In0.1875Al0.8125As0.1875P0.8125/AlAsP (P content 93.75%), coherently strained to (001)-oriented GaAs
functional: ML-HSE06+SOC
remark: this method failed a lab check
conduction band step from In0.1875Al0.8125As0.1875P0.8125 to AlAs0.0625P0.9375: -0.22 eV

HgCdS (Hg content 50%)/CdSSe (Se content 87.5%), coherently strained to (001)-oriented InP
functional: ML-HSE06+SOC
remark: this method failed a lab check
conduction band step from Hg0.5Cd0.5S to CdS0.125Se0.875: 0.47 eV

In0.75Al0.25As0.125P0.875/AlGaAs (Al content 81.25%), coherently strained to (001)-oriented GaAs
functional: ML-HSE06+SOC
remark: this method failed a lab check
conduction band step from In0.75Al0.25As0.125P0.875 to Al0.8125Ga0.1875As: 0.09 eV

GaAsP (P content 6.25%)/In0.3125Al0.5Ga0.1875As0.25P0.75, coherently strained to (001)-oriented GaAs
functional: ML-HSE06+SOC
remark: this method failed a lab check
conduction band step from GaAs0.9375P0.0625 to In0.3125Al0.5Ga0.1875As0.25P0.75: 0.13 eV

Zn0.0625Cd0.9375Se0.9375Te0.0625/Al0.5Ga0.5As0.25Sb0.75, coherently strained to (001)-oriented InP
functional: ML-HSE06+SOC
remark: this method failed a lab check
conduction band step from Zn0.0625Cd0.9375Se0.9375Te0.0625 to Al0.5Ga0.5As0.25Sb0.75: 1.11 eV

AlGaAs (Al content 18.75%)/AlGaAs (Al content 43.75%), coherently strained to (110)-oriented AlP
functional: ML-HSE06+SOC
remark: this method failed a lab check
conduction band step from Al0.1875Ga0.8125As to Al0.4375Ga0.5625As: -0.09 eV

Si/InAlAs (In content 31.25%), coherently strained to (001)-oriented GaAs
functional: ML-HSE06+SOC
remark: this method failed a lab check
conduction band step from Si to In0.3125Al0.6875As: 0.74 eV

Si0.3125Ge0.6875/Si0.5Ge0.5 on Si0.375Ge0.625(001)
functional: ML-HSE06+SOC
remark: this method failed a lab check
conduction band step from Si0.3125Ge0.6875 to Si0.5Ge0.5: -0.17 eV

MgS/InAlP (In content 18.75%), coherently strained to (001)-oriented GaAs
functional: ML-HSE06+SOC
remark: this method failed a lab check
conduction band step from MgS to In0.1875Al0.8125P: -0.53 eV

AlP/AlGaP (Al content 37.5%), coherently strained to (110)-oriented GaP
functional: ML-HSE06+SOC
remark: this method failed a lab check
conduction band step from AlP to Al0.375Ga0.625P: 0.39 eV

Mg0.1875Zn0.8125O/AlN on GaN(0001)
functional: ML-HSE06+SOC
remark: this method failed a lab check
conduction band step from Mg0.1875Zn0.8125O to AlN: 1.48 eV

InGaSb (In content 18.75%)/In0.3125Al0.6875As0.375Sb0.625, coherently strained to (001)-oriented GaP
functional: ML-HSE06+SOC
remark: this method failed a lab check
conduction band step from In0.1875Ga0.8125Sb to In0.3125Al0.6875As0.375Sb0.625: -0.04 eV

CdMgS (Cd content 75%)/In0.875Ga0.125As0.0625P0.9375, coherently strained to (001)-oriented InP
functional: ML-HSE06+SOC
remark: this method failed a lab check
conduction band step from Cd0.75Mg0.25S to In0.875Ga0.125As0.0625P0.9375: -0.07 eV

InAsP (P content 43.75%)/Al0.5Ga0.5As0.875P0.125, coherently strained to (001)-oriented GaAs
functional: ML-HSE06+SOC
remark: this method failed a lab check
conduction band step from InAs0.5625P0.4375 to Al0.5Ga0.5As0.875P0.125: 0.75 eV

HgCdTe (Hg content 50%)/Cd0.6875Mg0.3125S0.25Te0.75, coherently strained to (110)-oriented Zn0.0625Cd0.9375Te
functional: ML-HSE06+SOC
remark: this method failed a lab check
conduction band step from Hg0.5Cd0.5Te to Cd0.6875Mg0.3125S0.25Te0.75: 0.46 eV

InGaP (In content 68.75%)/InGaN (In content 87.5%), coherently strained to (110)-oriented GaAs
functional: ML-HSE06+SOC
remark: this method failed a lab check
conduction band step from In0.6875Ga0.3125P to In0.875Ga0.125N: -0.86 eV